Properties predicted by machine learning for real and hypothetical materials.

## amorphous B0.68Ge0.18Mg0.14O1.52
ML-r2SCAN with HSE06's shift results
remark: a learned potential made the glass; this method failed a lab check
estimated Eg (Tauc): 5.96 eV